compound	method	remark	Schottky barrier to the conduction band [eV]
InAlAs2(001) with an YRh overlayer	ML-r2SCAN with HSE06 band edges	this method failed a lab check	0.23